Q: What does ML-r2SCAN give for K3BN2 [P1]?
A: The m_e* along c is 0.50 m₀.

Q: What does ML-r²SCAN+U and HSE06 give for FeScSr4Sb2O12 [P2/c]?
A: The ΣI_IR is 17808 km/mol.

Task: estimate the ML-r²SCAN+SOC result for Na3Li2ReO6 [R3m].
Answer: coefficient α of the SOC-induced valence-band spin splitting 0.0657 eV Å

Task: estimate the ML-r2SCAN result for CaTi16C8As7 [P-6m2].
Answer: resistivity scaling figure of merit ρλ for the best axis 14.4 ×10⁻¹⁶ Ω m²

Q: What does ML-r²SCAN+rVV10 give for calcium zinc selenide (Ca3ZnSe4) [Cmmm]?
A: The binding energy per atom relative to free atoms (SOC included) is 4.20 eV atom⁻¹.

Q: What does ML-r²SCAN+U give for Mg5P6TeO24 [R3]?
A: The Young's modulus of elasticity is 147 GPa.

Task: estimate the ML-r2SCAN result for Sn4NiCo3Ba4Ge8 [P-4m2].
Answer: CIE L* 76.6

Q: What does ML-r²SCAN+rVV10 and r²SCAN give for rubidium dysprosium zinc telluride (RbDyZnTe3) [Cmcm]?
A: The polaronic hole mass is 0.56 m₀.